Surrogate-model predictions

[ML-HSE] germanium, vanadium in an interstitial position complexed with a P substitutional: association energy for Fermi level at the conduction band minimum (energy cost of separating the pair) = 0.45 eV
[ML-estimated HSE] rutile GeO2 (P42/mnm), Ba on Ge's site next to interstitial N: association energy for (Ba_{Ge}–N_{i})^2- from Ba_{Ge}^2- + N_{i}^0 (energy cost of separating the pair) = 0.35 eV
[surrogate HSE] HfZrO4 (Pc), B on Hf's site next to interstitial Na, an ordered alloy: association energy for Fermi level at the conduction band minimum (energy cost of separating the pair) = 1.25 eV
[ML-estimated HSE] monoclinic gallium(III) oxide, Si_{Ga}-Ag_{Ga} pair: association energy for (Ag_{Ga}–Si_{Ga})^- from Ag_{Ga}^2- + Si_{Ga}^+ (energy cost of separating the pair) = 0.98 eV
[ML-predicted HSE] α-quartz SiO2 (P3221), Al on Si's site next to interstitial Si: association energy for (Al_{Si}–Si_{i})^2+ from Al_{Si}^0 + Si_{i}^2+ (energy cost of separating the pair) = 1.95 eV
[ML-predicted HSE] 4H-silicon carbide, Na_{Si}-Be_{C} pair: association energy for (Be_{C}–Na_{Si})^2+ from Be_{C}^+ + Na_{Si}^+ (energy cost of separating the pair) = 2.79 eV
[ML-HSE] gallium nitride, F_{N}-Br_{N} pair: association energy for (Br_{N}–F_{N})^2+ from Br_{N}^2+ + F_{N}^0 (energy cost of separating the pair) = 0.83 eV
[estimated HSE] hexagonal lanthana, Cl_{i}-Na_{La} pair: association energy for (Na_{La}–Cl_{i})^+ from Na_{La}^0 + Cl_{i}^+ (energy cost of separating the pair) = 1.13 eV
[ML-HSE] sinoite (disilicon dinitride oxide), v_{O}-Zr_{Si} pair: association energy for (Zr_{Si}–v_{O})^0 from Zr_{Si}^0 + v_{O}^0 (energy cost of separating the pair) = 0.86 eV
[ML-estimated HSE] silicon, Mn_{i}-As_{Si} pair: association energy for (As_{Si}–Mn_{i})^2+ from As_{Si}^+ + Mn_{i}^+ (energy cost of separating the pair) = -0.3 eV
[ML-HSE] β-Si3N4 (P63/m), Re on Si's site next to Si on N's site: association energy for (Re_{Si}–Si_{N})^3+ from Re_{Si}^2+ + Si_{N}^+ (energy cost of separating the pair) = 0.41 eV
[surrogate HSE] CuAu-I ordered As2GaIn, v_{Ga}-Sr_{In} pair, an ordered alloy: association energy for (Sr_{In}–v_{Ga})^- from Sr_{In}^- + v_{Ga}^- + h⁺ (energy cost of separating the pair) = 0.49 eV
[ML-estimated HSE] zinc oxide, Zn_{i}-In_{Zn} pair: association energy for (In_{Zn}–Zn_{i})^+ from In_{Zn}^+ + Zn_{i}^2+ + 2 e⁻ (energy cost of separating the pair) = -0.5 eV
[estimated HSE] m-hafnia, v_{Hf}-v_{Hf} pair: association energy for Fermi level at the conduction band minimum (energy cost of separating the pair) = -1.76 eV
[ML-predicted HSE] 2H-tungsten disulfide, Mn_{i}-La_{W} pair: association energy for neutral defects (energy cost of separating the pair) = 2.67 eV
[estimated HSE] zinc-blende CdTe (F-43m), I on Te's site next to Si on Cd's site: association energy for (I_{Te}–Si_{Cd})^+ from I_{Te}^+ + Si_{Cd}^0 (energy cost of separating the pair) = 0.52 eV